Task: estimate the ML-r²SCAN+U result for hexagonal Zr3Zn2O8 (space group P63mc) (T = 300 K).
Answer: lattice thermal diffusivity 1.79 mm²/s

Q: What does ML-r²SCAN+rVV10 give for monoclinic GaAgS3 (space group P21/c) (T = 300 K)?
A: The lattice thermal diffusivity is 0.40 mm²/s.

Task: estimate the ML-r²SCAN result for orthorhombic AgCaAsO4 (space group Cmcm) (T = 300 K).
Answer: lattice thermal diffusivity 1.15 mm²/s

Q: What does ML-r²SCAN+U give for orthorhombic CuBCrO4 (space group Imma) (T = 300 K)?
A: The lattice thermal diffusivity is 2.52 mm²/s.

Q: What does ML-r²SCAN+rVV10 give for monoclinic PaPt2O6 (space group C2/m) (T = 300 K)?
A: The lattice thermal diffusivity is 7.5 mm²/s.

Task: estimate the ML-r²SCAN+rVV10 result for hexagonal MnY2Te4 (space group P-6m2) (T = 300 K).
Answer: lattice thermal diffusivity 1.43 mm²/s

Q: What does ML-r²SCAN+rVV10 give for RbNiSe3 (space group Cc) (at 300 K)?
A: The lattice thermal diffusivity is 0.47 mm²/s.

Q: What does ML-r²SCAN+rVV10 give for orthorhombic CsKTe (space group Pnma) (T = 300 K)?
A: The lattice thermal diffusivity is 0.64 mm²/s.

Task: estimate the ML-r²SCAN result for hexagonal SrOHCl (space group P63mc) (T = 300 K).
Answer: lattice thermal diffusivity 2.13 mm²/s

Task: estimate the ML-r²SCAN+rVV10 result for Cs9Rb3ErLu3Br24 (space group P1) (at 300 K).
Answer: lattice thermal diffusivity 0.280 mm²/s

Q: What does ML-r²SCAN+U give for tetragonal VMg4O5 (space group I4/m) (T = 300 K)?
A: The lattice thermal diffusivity is 10.8 mm²/s.

Task: estimate the ML-r²SCAN+U result for monoclinic PdMn3F8 (space group P2) (T = 300 K).
Answer: lattice thermal diffusivity 1.17 mm²/s